Machine-learning estimates for real and hypothetical materials (not simulated directly).

[ML-r2SCAN+rVV10] Rh(111) on a MgF2(100) substrate (remark: this method failed a lab check): work of separation (WoS) = 0.4 J/m2
[ML-HSE06 hybrid DFT] Rb2AsOF5 (space group I4mm, #107), S-for-F substitution (remark: further charges may be stable): ε(+/0) − Ev = 2.3 eV
[ML-r2SCAN meta-GGA] In18Sc5Ho3Ca10 (space group I41/a, #88) (remark: 4f levels left out): estimated band-gap energy = 0.0 eV
[an ML model of the study of a defect (r2SCAN, against HSE06's band edges)] BiGa3 (space group Pnma), interstitial Ca (remark: further charges may be stable): E_f(defect) at EF = (EV + EC)/2 for the most favorable chemical potentials = 2.0 eV
[an ML model of the study of adsorption in HSE06+D4 (starting from r2SCAN's structures)] Zn3InNS3 (space group Cm), (510) surface: adsorption energy of sulfur from HSE06 with the D4 dispersion correction = -0.2 eV
[ML-HSE06 hybrid DFT] AlGaBa2S5 (101) surface (space group Pnma, #62), from the bulk band edges: ionization potential (IP) = 5.8 eV
[ML-RPBE] Pt3Ru (112) surface (space group I4/mmm, #139): RPBE adsorption energy of OH = 0.4 eV
[ML-r2SCAN meta-GGA] Hf3B4N (space group R-3m, #166), neutral vacancy on the Hf sublattice, Hf-rich growth conditions: defect formation energy = 4.3 eV